According to ML-r2SCAN, SrMgAuSi2 [I-4m2, no. 119] has an elastic constant (C33) of 151 GPa.
According to ML-r2SCAN, ScZn2In [Pmmm, no. 47] has an elastic constant (C33) of 129 GPa.